Values estimated by a neural network for real and hypothetical materials (not calculations):

[ML-HSE] ScZn2GaCu2P9 (P21/m): predicted Eg = 0.05 eV
[ML-HSE] CY3O7 (P2_1): predicted Eg = 2.67 eV
[ML-HSE] BaMg2Tl4As2S8 (P1): predicted Eg = 2.26 eV
[ML-HSE] IrCeV2O8 (I-4m2): predicted Eg = 0.96 eV
[ML-HSE] Ba4CoHf2O10 (Cmce): predicted Eg = 3.08 eV
[ML-HSE] Dy3U2O10 (C2/m) (remark: 4f levels left out): predicted Eg = 1.41 eV
[ML-HSE] BaSrNiGe (R3m): predicted Eg = 0.00 eV
[ML-HSEsol] Sn7BeTl16Te16Se16 (P1): predicted Eg = 0.51 eV
[ML-HSE] Ag6TaVS8 (P-4m2): predicted Eg = 1.90 eV
[ML-HSE] Na2PuZnS4 (I-4): predicted Eg = 1.67 eV
[ML-G0W0 with spin-orbit coupling] Ba7Ca16HgBr48 (P1): predicted Eg = 4.61 eV
[ML-HSE] Sr5N2Te2 (C2/m): predicted Eg = 1.70 eV